- ScIrGa6 (P4/mmm, no. 123): ML-DFT (r2SCAN) Im ε_inter at ħω = 5 eV 8.9
- La3Al2B4 (C2/m, no. 12): ML-DFT (r2SCAN) Im ε_inter at ħω = 5 eV 7.76
- DySc (Pm-3m, no. 221): ML-DFT (r2SCAN) Im ε_inter at ħω = 5 eV 4.03
- ScV2Ni9 (P4/mmm, no. 123): ML-DFT (r2SCAN) Im ε_inter at ħω = 5 eV 6.97
- CaMg3Ge4 (C222, no. 21): ML-DFT (r2SCAN) Im ε_inter at ħω = 5 eV 7.06
- ZrNi6Ga5 (P4/m, no. 83): ML-DFT (r2SCAN) Im ε_inter at ħω = 5 eV 11.0
- KY3Ru4 (P4/mmm): ML-DFT (r2SCAN) Im ε_inter at ħω = 5 eV 7.26
- Ba3Pt8Zn (R3m, no. 160): ML-DFT (r2SCAN) Im ε_inter at ħω = 5 eV 7.81
- La2RhIr3Sn4 (P-4m2, no. 115): ML-DFT (r2SCAN) Im ε_inter at ħω = 5 eV 8.00
- Zr4NbMo6W (Ama2, no. 40): ML-DFT (r2SCAN) Im ε_inter at ħω = 5 eV 13.5
- LaYZn4Ag2Sn2 (P4/nmm, no. 129): ML-DFT (r2SCAN) Im ε_inter at ħω = 5 eV 6.24
- Sc2Sn10Te9 (C2/m, no. 12): ML-r²SCAN+rVV10 Im ε_inter at ħω = 5 eV 4.13
- Ti2TaNb3 (P-1, no. 2): ML-DFT (r2SCAN) Im ε_inter at ħω = 5 eV 15.0
- ZrPtAg (Pnma, no. 62): ML-DFT (r2SCAN) Im ε_inter at ħω = 5 eV 11.8
- Ag4In5Ge (C2/m): ML-DFT (r2SCAN) Im ε_inter at ħω = 5 eV 2.42
- MoPd2Pt (I-4m2): ML-DFT (r2SCAN) Im ε_inter at ħω = 5 eV 6.52
- NiIrPdRh (Cm, no. 8): ML-DFT (r2SCAN) Im ε_inter at ħω = 5 eV 5.00
- Y6AlIr5 (Cmmm, no. 65): ML-DFT (r2SCAN) Im ε_inter at ħω = 5 eV 10.6
- Mg3Zr2Cu3Ni5Pd5 (Pmmn, no. 59): ML-DFT (r2SCAN) Im ε_inter at ħω = 5 eV 6.66
- ScMgPt2Al (I-4m2): ML-DFT (r2SCAN) Im ε_inter at ħω = 5 eV 7.84
- MgMnRh2 (P4/mmm, no. 123): ML-DFT (r2SCAN) Im ε_inter at ħω = 5 eV 7.04
- NaCo2N2 (P-3m1, no. 164): ML-DFT (r2SCAN) Im ε_inter at ħω = 5 eV 3.68
- Y3MgPd12 (P4/mmm, no. 123): ML-DFT (r2SCAN) Im ε_inter at ħω = 5 eV 8.37
- K3Sr4Zr8AlAs2 (P4/mcc, no. 124): ML-DFT (r2SCAN) Im ε_inter at ħω = 5 eV 4.25